# Learned estimates of DFT results for real and hypothetical materials

When CaY3H3O8 (#36) is calculated with ML-HSE06 (remark: without LO-TO splitting), the highest zone-center phonon is 3646 cm⁻¹.
When Ba2CdAsP (#36) is calculated with ML-r2SCAN+rVV10 (remark: without LO-TO splitting), the highest zone-center phonon is 231 cm⁻¹.
We ran ML-r2SCAN+rVV10 on AgFe2AlTe4 (I-42m) (remark: without LO-TO splitting) and found that its highest zone-center phonon is 299 cm⁻¹.
We ran ML-r²SCAN on SrCo2Ge2 (#139) (remark: without LO-TO splitting) and found that its highest zone-center phonon is 271 cm⁻¹.
When Lu5In3O (I4/mcm) is calculated with ML-r²SCAN (remark: without LO-TO splitting), the highest zone-center phonon is 370 cm⁻¹.
When Ba2CeS6 (#137) is calculated with ML-r2SCAN+rVV10 (remark: without LO-TO splitting), the highest zone-center phonon is 495 cm⁻¹.
When Ca2ScSbN4 (#13) is calculated with ML-r²SCAN (remark: without LO-TO splitting), the highest zone-center phonon is 638 cm⁻¹.
When Ba14Sr7MgO22 (P21) is calculated with ML-r²SCAN (remark: without LO-TO splitting), the highest zone-center phonon is 492 cm⁻¹.
When Fr3Rb5Te3F20 (#143) is calculated with ML-r²SCAN (remark: without LO-TO splitting), the highest zone-center phonon is 560 cm⁻¹.
We ran ML-r2SCAN+rVV10 on Li4Ca2MnCo3Te8 (#2) (remark: without LO-TO splitting) and found that its highest zone-center phonon is 327 cm⁻¹.
When Cs5SiAs3 (#62) is calculated with ML-r2SCAN+rVV10 (remark: without LO-TO splitting), the highest zone-center phonon is 450 cm⁻¹.
We ran ML-r2SCAN+rVV10 on C10H6BrNO2 (#2) (remark: without LO-TO splitting) and found that its highest zone-center phonon is 3083 cm⁻¹.
When AlCr7In2Cu2O17 (#2) is calculated with ML-r2SCAN+U (remark: without LO-TO splitting), the highest zone-center phonon is 708 cm⁻¹.
When SrZn2MnF8 (#31) is calculated with ML-r2SCAN+U (remark: without LO-TO splitting), the highest zone-center phonon is 489 cm⁻¹.
We ran ML-r²SCAN on BaMg6Al3 (#14) (remark: without LO-TO splitting) and found that its highest zone-center phonon is 322 cm⁻¹.
We ran ML-r²SCAN on ordered Ge0.5Sn0.5 (#164) (remark: without LO-TO splitting) and found that its highest zone-center phonon is 243 cm⁻¹.
We ran ML-r2SCAN+rVV10 on AgS2O6F2 (#2) (remark: without LO-TO splitting) and found that its highest zone-center phonon is 1264 cm⁻¹.
When Sr8Ag2Te5W (#119) is calculated with ML-r²SCAN (remark: without LO-TO splitting), the highest zone-center phonon is 163 cm⁻¹.
We ran ML-r²SCAN on Tb5Ta2Al4Pd3C5 (#140) (remark: without LO-TO splitting) and found that its highest zone-center phonon is 757 cm⁻¹.
We ran ML-r²SCAN on HfRh4Si2 (Pnma) (remark: without LO-TO splitting) and found that its highest zone-center phonon is 430 cm⁻¹.
We ran ML-r2SCANh on CsSiAsTe (#15) (remark: without LO-TO splitting) and found that its highest zone-center phonon is 456 cm⁻¹.
We ran ML-r²SCAN on BiZn2O2(PO4) (#62) (remark: without LO-TO splitting) and found that its highest zone-center phonon is 1097 cm⁻¹.
When NiMoO4 (Cmcm) is calculated with ML-r2SCAN+U (remark: without LO-TO splitting), the highest zone-center phonon is 965 cm⁻¹.
We ran ML-r²SCAN on K2CoAgH6 (#164) (remark: without LO-TO splitting) and found that its highest zone-center phonon is 1787 cm⁻¹.
When NaCoHP2O7 (P1) is calculated with ML-r²SCAN (remark: without LO-TO splitting), the highest zone-center phonon is 2220 cm⁻¹.
When Mg2VI6 (#12) is calculated with ML-r2SCAN+U (remark: without LO-TO splitting), the highest zone-center phonon is 257 cm⁻¹.
When CrSbS4 (#12) is calculated with ML-r2SCAN+rVV10 (remark: without LO-TO splitting), the highest zone-center phonon is 371 cm⁻¹.
We ran ML-HSE06 on Li2WO4 (#62) (remark: without LO-TO splitting) and found that its highest zone-center phonon is 989 cm⁻¹.
When Bi2MgO4 (I-4) is calculated with ML-r²SCAN (remark: without LO-TO splitting), the highest zone-center phonon is 636 cm⁻¹.
We ran ML-HSEsol on La2YPa2SbO12 (#15) (remark: without LO-TO splitting) and found that its highest zone-center phonon is 733 cm⁻¹.
We ran ML-r2SCAN+rVV10 on Ba6Nb6Hg3Cl2O22 (Cm) (remark: without LO-TO splitting) and found that its highest zone-center phonon is 891 cm⁻¹.
When ordered GePbSe1.5S1.5 (#12) is calculated with ML-r²SCAN (remark: without LO-TO splitting), the highest zone-center phonon is 385 cm⁻¹.